According to ML-r²SCAN, (Ra,Ac)Ox-inserted amorphous SiO2/HfO2 (inserted cations: 75% Ra, 25% Ac) (remark: a learned potential made the glass; this method failed a lab check; the HfO2 is largely crystalline) has a ΔVT of -0.995 V.
According to ML-r²SCAN, (Mo,Dy)Ox-inserted amorphous SiO2/HfO2 (inserted cations: 50% Mo, 50% Dy) (remark: a learned potential made the glass; this method failed a lab check; the HfO2 is largely crystalline) has a ΔVT of -0.231 V.
At the ML-r²SCAN level, (Eu,Lu)Ox-inserted amorphous SiO2/HfO2 (inserted cations: 75% Eu, 25% Lu) (remark: a learned potential made the glass; this method failed a lab check; the HfO2 is largely crystalline) shows a ΔVT of -0.379 V.
According to ML-r²SCAN, (Th,Nb)Ox-inserted amorphous SiO2/HfO2 (inserted cations: 75% Th, 25% Nb) (remark: a learned potential made the glass; this method failed a lab check; the HfO2 is largely crystalline) has a ΔVT of -0.289 V.